Predictions of a model fitted to DFT for real and hypothetical materials.

Sc3MnNi2(113) surface (P4/mmm, tetragonal) / ML-r²SCAN / r2SCAN E_ad(OH): -2.4 eV
VRh2(112) surface (P-4m2, tetragonal) / ML-RPBE / sulfur adsorption energy calculated with the RPBE functional: -2.3 eV
Ti4In2As(107) surface (I41/amd, tetragonal) / an ML model of the study of adsorption in HSE06+D4 (starting from r2SCAN's structures) / CO adsorption energy (HSE06+D4): -3.2 eV
Au2RhIn(110) surface (P4/mmm, tetragonal) / ML-r²SCAN / O adsorption energy (r2SCAN): 1.6 eV
Sc3Ta2Ge3(10-10) surface (P63/mcm, hexagonal) / an ML model of the study of adsorption in HSE06+D4 (starting from r2SCAN's structures) / ΔE_ads of H (HSE06-D4): -1.5 eV
Er2IrHf4Ge2(001) surface (I4/mmm, tetragonal) / an ML model of the study of adsorption in HSE06+D4 (starting from r2SCAN's structures) / OH adsorption energy (HSE06+D4): -1.9 eV
RuMg2Zn9(1112) surface (I4/mmm, tetragonal) / an ML model of the study of adsorption in HSE06 (starting from r2SCAN's structures) / HSE06 ΔE_ads(H): -0.5 eV
Co2Te (P4/nmm), (001) surface / an ML model of the study of adsorption in HSE06 (starting from r2SCAN's structures) / HSE06 ΔE_ads(N): 2.2 eV
HfZr5C6(10-1) surface (C2/m, monoclinic) / ML-RPBE / hydrogen adsorption energy calculated with the RPBE functional: -0.5 eV
RhZrTe4(10-13) surface (P63/mmc, hexagonal) / ML-RPBE / hydrogen adsorption energy calculated with the RPBE functional: 0.2 eV
Ba3Hf6Ge5N13(001) surface (P4/mmm, tetragonal) / ML-RPBE / nitrogen adsorption energy calculated with the RPBE functional: 0.9 eV
Ag4AlO4 (Immm), (001) surface / ML-RPBE / hydrogen adsorption energy calculated with the RPBE functional: -1.1 eV
Nb6In4NiS14 (P1), (010) surface / ML-RPBE / OH adsorption energy (RPBE): 0.6 eV
Ir5Al4Si(102) surface (P4/mmm, tetragonal) / ML-RPBE / hydrogen adsorption energy calculated with the RPBE functional: -0.6 eV
Ba3InP(001) surface (C2/m, monoclinic) / an ML model of the study of adsorption in HSE06 (starting from r2SCAN's structures) / HSE06 ΔE_ads(O): -1.6 eV
MoFeRh2 (I4/mmm), (001) surface / ML-RPBE / CO adsorption energy (RPBE): -1.6 eV
RhP6(10-17) surface (R-3m, rhombohedral) / ML-r²SCAN / H adsorption energy (r2SCAN): -0.4 eV
Rh2AuSi4 (R-3m), (01-12) surface / ML-RPBE / nitrogen adsorption energy calculated with the RPBE functional: 0.3 eV
CaScRh2(211) surface (P4/mmm, tetragonal) / ML-r²SCAN / r2SCAN E_ad(NH3): -1.0 eV
LaWC2(102) surface (Pnma, orthorhombic) / ML-r²SCAN / N adsorption energy (r2SCAN): -1.5 eV
NaMn31Si8B12(001) surface (Pm, monoclinic) / ML-RPBE / NH adsorption energy (RPBE): -0.8 eV
Ni5Pt6As(101) surface (Immm, orthorhombic) / ML-RPBE / sulfur adsorption energy calculated with the RPBE functional: -1.3 eV
Tm2Co3Si(10-10) surface (P63/mmc, hexagonal) / ML-BEEF-vdW, on RPBE's structures / ΔE_ads of O* (DFT, BEEF-vdW): -2.7 eV
SrPd2Ga(0001) surface (R-3m, rhombohedral) / ML-RPBE / CO adsorption energy (RPBE): -0.8 eV
Sc2Al3Ge(011) surface (Pmc21, orthorhombic) / ML-RPBE / oxygen adsorption energy calculated with the RPBE functional: -2.2 eV
WFe(0001) surface (R-3m, rhombohedral) / an ML model of the study of adsorption in HSE06+D4 (starting from r2SCAN+rVV10's structures) / HCOO adsorption energy (HSE06+D4): -2.6 eV
La5Au2Sb(110) surface (I4/mcm, tetragonal) / ML-RPBE / sulfur adsorption energy calculated with the RPBE functional: -3.4 eV
Ca3YRu2O9(10-11) surface (P63/mmc, hexagonal) / an ML model of the study of adsorption in HSE06+D4 (starting from r2SCAN+rVV10's structures) / ΔE_ads of Cl (HSE06-D4): -1.6 eV
MgV10Rh7(001) surface (C2/m, monoclinic) / an ML model of the study of adsorption in HSE06+D4 (starting from r2SCAN's structures) / ΔE_ads of O (HSE06-D4): -0.4 eV
Al9Ga6Ni5Pt2(041) surface (Pbam, orthorhombic) / ML-r²SCAN / F adsorption energy (r2SCAN): -1.7 eV
Y14ScIn(101) surface (P4/mmm, tetragonal) / ML-RPBE / OH adsorption energy (RPBE): -2.5 eV
HgTi9S16(210) surface (Pc, monoclinic) / ML-r²SCAN / H adsorption energy (r2SCAN): -0.1 eV